| compound | space group | system | functional | remark | result |
|---|---|---|---|---|---|
| amorphous Ti0.9Al0.1O1.42N0.35 on InAs | - | - | ML-r2SCAN with hybrid band edges | a learned potential made the glass; this method failed a lab check | conduction band offset (Ti0.9Al0.1O1.42N0.35 minus InAs) 1.69 eV |
| Ni4ZnAl3 | P4/mmm | (110) surface | ML-r²SCAN | - | HCOO adsorption energy using the regularized-restored SCAN (r²SCAN) functional -2.02 eV |
| ZnSe(110)/BeS(110) stack, lattice match 2 | - | - | ML-r2SCAN+rVV10 with HSE06 band edges | - | Ev(ZnSe) - Ev(BeS) 0.95 eV |
| P14Si13Al4.8O68.2 glass | - | - | ML-r²SCAN | a learned potential made the glass | ε(0) 4.24 |
| MnNi3/4H-SiC(000-1) stack | - | - | ML-r2SCAN with HSE06 band edges | this method failed a lab check | electron barrier height 1.21 eV |
| MgSc4Tl6O16 | P2/c | - | ML-DD-r2SCANH | - | estimated band-gap energy 2.57 eV |
| K3V7Zn3W2O28 | Imma | neutral vacancy on the vanadium sublattice, V-rich conditions | ML-r²SCAN | - | defect formation energy 11.51 eV |
| trigonal ZnCl2(0001)/rhombohedral InSe(0001) stack | - | - | ML-r2SCAN+rVV10 with HSE06 band edges | - | Ev(ZnCl2) - Ev(InSe) -3.15 eV |
| SrZrO3/PbTiO3 on KTaO3(001) | - | - | an ML model of a dielectric-dependent hybrid with spin–orbit coupling | this method failed a lab check | Ec(PbTiO3) - Ec(SrZrO3) -1.95 eV |
| Ba3(AsO4)2 | R-3m | As-site W | ML-HSE06 | further charges may be stable | trap level Et − Ev (+/0) 4.89 eV |
| Co8Ni | I4/mmm | - | ML-r²SCAN | - | compression modulus 215 GPa |
| Ni(111) on KBr(110) (rock salt structure) | - | - | ML-r2SCAN+rVV10 with HSE06 band edges | - | electron barrier height 2.10 eV |
| Y4Th3Co16GeB12 | P31m | - | ML-r2SCAN+rVV10 | - | estimated band-gap energy 0.00 eV |
| P-421m BaS3(001) on I-42d CuInS2(101) | - | - | ML-r2SCAN+rVV10 with HSE06 band edges | - | Ev(BaS3) - Ev(CuInS2) -0.83 eV |
| Sn23.7Al6.6Ca6.2O63.5 glass | - | - | ML-r2SCAN+rVV10 | a learned potential made the glass | mass density (ρ) 5.55 g/cc |
| Ge3Mo2Ru2F16 | C2 | - | ML-r2SCAN+U | - | compression modulus 20.8 GPa |